README: all listed values are machine-learned estimates of what the stated method would give and should not be cited as calculations or measurements. Some random noise has been added.

The table lists the ML-estimated hybrid DFT (HSE06) E$_{bind}$ (energy released on pairing) for neutral defects for boron substituting for aluminum adjacent to fluorine substituting for arsenic in AlAs as 1.1 eV.
Modelling a Mo–Au defect pair ($\mathrm{Mo_{i}}$–$\mathrm{Au_{i}}$) in zinc blende indium monophosphide with ML-estimated hybrid DFT (HSE06), one finds that the complex binding energy (positive = bound) for neutral pair from neutral constituents is 1.72 eV.
With exchange and correlation described by ML-estimated hybrid DFT (HSE06), the binding energy of the complex (positive = bound) for neutral pair from neutral constituents for Fe on Sr's site next to interstitial Pd in tetragonal SrTiO3 (I4/mcm) is 2.5 eV.
Estimated binding energy (positive if they attract) (between neutral defects) for F on Te's site next to Ni on Zn's site in ZnTe (F-43m) (ML-estimated hybrid DFT (HSE06)): about 0.51 eV.
For Br on O's site next to interstitial W in cubic Sc2O3 (Ia-3), the ML-estimated hybrid DFT (HSE06) binding energy (energy released on pairing) for neutral defects is -1.0 eV.
